Approximate values from a learned model for known or invented materials.

When Cu(111) on Ta2C(01−11) (anti-CdI2 structure) is calculated with ML-r²SCAN+rVV10 (remark: this method failed a lab check), the work of separation is 3.41 J/m². We ran ML-r²SCAN+rVV10 on the Ti-ended TiB2 (0001)–Ag (001) interface (remark: this method failed a lab check) and found that its work of separation is 3.33 J/m². When the Cu2O (111)–CuPd (110) interface is calculated with ML-r²SCAN+rVV10 (remark: this method failed a lab check), the work of separation is 2.15 J/m². When the WB (112)–NiAl (110) interface is calculated with ML-r²SCAN+rVV10 (remark: this method failed a lab check), the work of separation is 3.47 J/m². We ran ML-r²SCAN+rVV10 on the LiTaO3 (10−10)–Ba (110) interface (remark: this method failed a lab check) and found that its work of separation is 1.32 J/m². When the 4H-type SiC (11−20)–CoAl (110) interface is calculated with ML-r²SCAN+rVV10 (remark: this method failed a lab check), the work of separation is 3.00 J/m². When the Li2CO3 (001)–Hf (0001) interface is calculated with ML-r²SCAN+rVV10 (remark: this method failed a lab check), the work of separation is 0.83 J/m². We ran ML-r²SCAN+rVV10 on the LaB6 (111)–Pd (001) interface (remark: this method failed a lab check) and found that its work of separation is 3.21 J/m². We ran ML-r²SCAN+rVV10 on Cu(111) on RuO2(110) (rutile structure) (remark: this method failed a lab check) and found that its work of separation is 1.99 J/m². When the β-silicon nitride-type Si3N4 (10−10)–CuZn (110) interface is calculated with ML-r²SCAN+rVV10 (remark: this method failed a lab check), the work of separation is 1.91 J/m². When Pt(001) on Si-ended La2SiO5(010) (X1 oxyorthosilicate structure) is calculated with ML-r²SCAN+rVV10 (remark: this method failed a lab check), the work of separation is 1.10 J/m². We ran ML-r²SCAN+rVV10 on CuAu(101) on Sc2Si2O7(110) (thortveitite structure) (remark: this method failed a lab check) and found that its work of separation is 0.67 J/m². When Ag(111) on SiC(11−20) (4H structure) is calculated with ML-r²SCAN+rVV10 (remark: this method failed a lab check), the work of separation is 1.86 J/m². We ran ML-r²SCAN+rVV10 on the NbN (110)–Tl (0001) interface (remark: this method failed a lab check) and found that its work of separation is 1.60 J/m². When the rutile-type TiO2 (100)–CuZn (110) interface is calculated with ML-r²SCAN+rVV10 (remark: this method failed a lab check), the work of separation is 0.62 J/m². We ran ML-r²SCAN+rVV10 on the ZrN (001)–Be (0001) interface (remark: this method failed a lab check) and found that its work of separation is 2.42 J/m². When the LaB6 (111)–Pt (001) interface is calculated with ML-r²SCAN+rVV10 (remark: this method failed a lab check), the work of separation is 3.49 J/m². When Au(111) on CaZrO3(001) (orthorhombic perovskite structure) is calculated with ML-r²SCAN+rVV10 (remark: this method failed a lab check), the work of separation is 0.84 J/m². We ran ML-r²SCAN+rVV10 on the Mo-ended Mo2B (001)–Pb (111) interface (remark: this method failed a lab check) and found that its work of separation is 2.60 J/m². When the LaInO3 (001)–Mo (110) interface is calculated with ML-r²SCAN+rVV10 (remark: this method failed a lab check), the work of separation is 2.78 J/m². When Cu3Au(111) on TiSi2(111) (C54 structure) is calculated with ML-r²SCAN+rVV10 (remark: this method failed a lab check), the work of separation is 2.50 J/m². We ran ML-r²SCAN+rVV10 on the Sr-ended SrMoO3 (001)–Ni (001) interface (remark: this method failed a lab check) and found that its work of separation is 1.63 J/m². We ran ML-r²SCAN+rVV10 on the Ta-ended tungsten carbide-type TaN (10−12)–Mg (0001) interface (remark: this method failed a lab check) and found that its work of separation is 2.53 J/m². We ran ML-r²SCAN+rVV10 on the SrO (110)–Pd (111) interface (remark: this method failed a lab check) and found that its work of separation is 1.55 J/m². When the TaSi2 (10−11)–Pd (111) interface is calculated with ML-r²SCAN+rVV10 (remark: this method failed a lab check), the work of separation is 4.38 J/m². When the ZnAl2O4 (001)–Pb (111) interface is calculated with ML-r²SCAN+rVV10 (remark: this method failed a lab check), the work of separation is 0.44 J/m². We ran ML-r²SCAN+rVV10 on Pb(111) on Sr-ended SrZrO3(101) (orthorhombic perovskite structure) (remark: this method failed a lab check) and found that its work of separation is 0.56 J/m². We ran ML-r²SCAN+rVV10 on the Ta2C (01−11)–Al (111) interface (remark: this method failed a lab check) and found that its work of separation is 3.03 J/m². We ran ML-r²SCAN+rVV10 on the Mo2C (101)–K (110) interface (remark: this method failed a lab check) and found that its work of separation is 1.12 J/m². We ran ML-r²SCAN+rVV10 on the MgF2 (100)–Cr (110) interface (remark: this method failed a lab check) and found that its work of separation is 0.69 J/m². When the TaC (110)–Nb (110) interface is calculated with ML-r²SCAN+rVV10 (remark: this method failed a lab check), the work of separation is 5.13 J/m².